{"compound": "Sc2BaSi3O10", "space_group": "P2_1/m", "system": "U_Ba", "method": "ML-HSE06", "remark": "further charges may be stable", "acceptor ionization energy (0/-) [eV]": 6.0}
{"compound": "lithium gallium tungsten oxide (LiGaW2O8)", "space_group": "P2/c", "system": "As_O", "method": "ML-r2SCAN with HSE06 band edges", "remark": "further charges may be stable", "acceptor ionization energy (0/-) [eV]": 3.2}
{"compound": "Y3O4F", "space_group": "Cmcm", "system": "V_F", "method": "ML-DD-RSH-CAM", "remark": "further charges may be stable", "acceptor ionization energy (0/-) [eV]": 6.5}
{"compound": "lutetium aluminum sulfide (LuAl3S6)", "space_group": "R3", "system": "Lu_S", "method": "ML-HSE06", "remark": "further charges may be stable", "acceptor ionization energy (0/-) [eV]": 3.0}
{"compound": "BN", "space_group": "P63/mmc", "system": "Ge on B's site", "method": "ML-PBE0", "remark": "further charges may be stable", "acceptor ionization energy (0/-) [eV]": 3.5}
{"compound": "lithium niobium oxide (Li5NbO5)", "space_group": "P2_1/c", "system": "Nb_Li", "method": "ML-r2SCAN with HSE06 band edges", "remark": "further charges may be stable", "acceptor ionization energy (0/-) [eV]": 4.5}
{"compound": "In2AsP", "space_group": "R3m", "system": "C_P", "method": "ML-r2SCAN+rVV10 with HSE06 band edges", "remark": "further charges may be stable", "acceptor ionization energy (0/-) [eV]": 0.0}
{"compound": "κ-aluminum(III) oxide", "system": "Mg_Al", "method": "ML-r2SCAN with HSE06 band edges", "remark": "further charges may be stable", "acceptor ionization energy (0/-) [eV]": 1.8}